Predictions of a model fitted to DFT for materials that may not exist (not simulated directly)

With ML-HSE06+SOC, we obtain for the junction between InxGa1−xN (x = 0.0625) and AlxGa1−xN (x = 0.5) on a (0001) AlN substrate (remark: this method failed a lab check) a hole barrier from the first layer into the second of 0.58 eV.

Calculations on monoclinic strontium sulphate (#14) with ML-DFT (r2SCAN) yield a mean electron effective mass of 0.50 electron masses.

With ML-r2SCAN with hybrid band edges, we obtain for amorphous ZrO2 on InAs (remark: a learned potential made the glass; this method failed a lab check) an electron barrier of 2.84 eV.

With ML-DFT (r2SCAN), we obtain for the (11-1) surface of SrSc2F8 (C2/m) an ionization potential of 9.30 eV.

Calculations on C2/c Ta2O5(100) on Fd-3m MgCu2(111) with ML-r2SCAN+rVV10 (remark: this method failed a lab check) yield a work of separation of 1.68 J/m².

Calculations on Ti on Cs's site in CsTiO(AsO4) (Pna21) (in the growth that favours it most) with ML-r2SCAN with HSE06 band edges (remark: further charges may be stable) yield a formation energy with Fermi level in mid gap of 2.32 eV.

Calculations on monolayer α-In2Se3 (tetrahedral In down) on Cu(110) with ML-r2SCAN+rVV10 with HSE06 band edges (remark: this method failed a lab check) yield an electron barrier of 0.17 eV.

With ML-r2SCAN+D3, we obtain for amorphous As29Si8Se46Te17 (remark: a learned potential made the glass) a formation energy of -0.07 eV/atom.

With ML-DFT (r2SCAN), we obtain for monoclinic CuSn8IrPd12 (#5) a predicted band gap of 0.00 eV.

With ML-r2SCAN+rVV10, we obtain for orthorhombic Cs2Y2CoSe19 (#65) a mean lattice thermal conductivity with one isotope of each element at 300 K by the Boltzmann equation in r2SCAN of 0.44 W/(m K).

Calculations on Nb2NiGe5 (Cmcm) with ML-r2SCAN+rVV10 yield a plasma frequency of 2.39 eV.

With ML-DFT (r2SCAN), we obtain for orthorhombic Be14Ni7Al27 (#71) a formation energy of -0.20 eV per atom.

Calculations on a rhombohedral Co8Ge(0001) slab (#148) with ML-DFT (r2SCAN) yield a surface energy of 1.97 J/m².

Calculations on ScMnPtGa (F-43m) with ML-r2SCAN, quasi-harmonic to first order yield a mean linear thermal expansion at 300 K by r2SCAN of 15.9 10⁻⁶/K.

Calculations on paired Hf-on-K and K-on-Hf antisites in orthorhombic FrK3Hf4Pd4F28 (#52) (charge: 0) with ML-DFT (r2SCAN) yield an energy to exchange two nearby atoms of 3.83 eV.

With ML-r2SCAN, quasi-harmonic to first order, we obtain for rhombohedral MgSn4Se5 (#166) a mean linear thermal expansion at 300 K by r2SCAN of 22.0 10⁻⁶/K.